{"formula": "Y4Mg3ZnCr8Pt8", "sg": "P-3m1", "xc": "ML-r2SCAN", "first (lowest) plasmon energy [eV]": 12.9}
{"formula": "MgAg (100) grown on BaSnO3 (100)", "xc": "ML-r²SCAN+rVV10", "shortest distance across the interface [Å]": 2.03}